Surrogate-model predictions

P63/mmc Os(10-10) on P42/mnm SnO2(110) | ML-predicted r2SCAN+rVV10 (remark: this method failed a lab check: work of separation) | ideal work of separation 1.84 J m⁻²
orthorhombic Cr₃C₂(001) grown on rhombohedral LaAlO₃(011̄2) | ML-predicted r2SCAN+rVV10 (remark: this method failed a lab check: work of separation) | ideal work of separation 1.89 J m⁻²
cubic Ti₃AlC(111) grown on cubic LiZn(100) | ML-predicted r2SCAN+rVV10 | ideal work of separation 2.46 J m⁻²
cubic DyH₂(110) grown on cubic HfMo₂(100) | ML-predicted r2SCAN+rVV10 | ideal work of separation 2.89 J m⁻²